Approximate values from a learned model (not simulated directly).

| Formula | Space group | Case | Method | Remark | Defect formation enthalpy with the Fermi energy at midgap [eV] |
|---|---|---|---|---|---|
| PrBiO3 | R3c | O vacancy, in the growth that favours it most | ML-r2SCAN with HSE06 band edges | further charges may be stable | 1.62 |